Surrogate-model predictions for materials that may not exist (not simulated directly):

At the ML-r²SCAN+rVV10 level, melt-quenched amorphous B0.74La0.26O1.5 (remark: a learned potential made the glass) shows a formation energy relative to the pure elements of -2.94 eV per atom.
At the ML-r²SCAN+rVV10 with HSE06 band edges level, Pt on P's site in In4AsP3 (space group Amm2) (remark: further charges may be stable) shows a transition level ε(0/+) measured from the VBM of 0.48 eV.
According to ML-r²SCAN+rVV10 with HSE06 band edges, a Se vacancy (VSe) in triclinic ordered SnSe0.75S0.25 (space group P-1) (remark: further charges may be stable) has a transition level ε(−/0) measured from the VBM of 0.81 eV.
At the ML-r²SCAN with hybrid band edges level, amorphous Ca0.7Al0.3O1.15 on monolayer WSe2 (remark: a learned potential made the glass; this method failed a lab check) shows an electron tunneling barrier of 2.71 eV.
At the ML-r²SCAN+rVV10 level, amorphous Hf86Al14 oxynitride with 5% N (remark: a learned potential made the glass) shows a formation energy relative to the pure elements of -3.56 eV per atom.
At the ML-DFT-HSE06 level, orthorhombic Be4Bi6O13 (space group Amm2) shows a formation energy per atom of -1.64 eV per atom.
At the ML-r²SCAN+rVV10 level, Ge2Se3S (space group C2) shows an estimated band gap Eg of 1.78 eV.
According to ML-DFT-r2SCAN, Bi5In (space group P4/mmm) has a free-carrier plasma frequency of 7.19 eV.